Estimated by a model fitted to DFT

sapphire (alumina), defect pair of a substitutional Ge impurity at the Al site and an interstitial Cu atom by surrogate hybrid DFT (HSE06) → binding energy of the complex (Ge_{Al}⁺ + Cu_{i}⁺ ⇌ (Ge_{Al}–Cu_{i})²⁺, isolated defects minus complex) -0.26 eV
baddeleyite-type hafnium oxide, defect pair of a substitutional Al impurity at the Hf site and a substitutional As impurity at the O site by ML-hybrid DFT (HSE06) → binding energy of the complex (Al_{Hf}⁻ + As_{O}⁵⁺ ⇌ (Al_{Hf}–As_{O})⁴⁺, isolated defects minus complex) 3.75 eV
monoclinic ZrO2 (P21/c), Cl on O's site next to Mn on Zr's site by surrogate hybrid DFT (HSE06) → binding energy of the complex (Cl_{O}⁺ + Mn_{Zr}²⁻ ⇌ (Cl_{O}–Mn_{Zr})⁻, isolated defects minus complex) 1.24 eV
silicon carbide (SiC) (F-43m, no. 216), migration of the Zr_{C}–V_{C} pair, 3C, charge state +4 by estimated DFT (r2SCAN) → migration barrier 5.47 eV